# Machine-learning estimates for possibly hypothetical materials

Calculations on α-Gd2NCl3 with ML-r²SCAN yield an electronic permittivity by r2SCAN of 4.19.
With ML-r²SCAN, we obtain for Mg2W3O8 (space group P63mc) an electronic permittivity of 5.34.
Calculations on Pt17Ge9 (space group Amm2) with ML-r²SCAN yield a formation energy of -0.36 eV/atom.
Calculations on Fe2PdO4 (space group R-3) with ML-r2SCAN+U and HSE06 yield an electronic permittivity of 5.32.